| Crystal | Space group | Case | Theory | Remark | Result |
|---|---|---|---|---|---|
| Pt2Co4Ba | C2/m | - | ML-r2SCAN meta-GGA | - | ωp 3.50 eV |
| MoVZn2RbO8 | C2/c | at 300 K | ML-r2SCAN meta-GGA | - | isotopically pure lattice thermal conductivity 0.79 W/(m·K) |
| junction between La0.5Y0.5LuO3 and Ba0.5Sr0.5TiO3, (001) orientation, at the in-plane lattice constant of Sr0.5Ca0.5Zr0.75Ti0.25O3 | - | - | an ML model of a dielectric-dependent hybrid with spin–orbit coupling | this method failed a lab check | Ec(Ba0.5Sr0.5TiO3) - Ec(La0.5Y0.5LuO3) -3.34 eV |
| junction between AlAs0.3125Sb0.6875 and AlP, (001) orientation, at the in-plane lattice constant of GaSb | - | - | ML-HSE06 with spin–orbit coupling | this method failed a lab check | Ec(AlP) - Ec(AlAs0.3125Sb0.6875) -0.73 eV |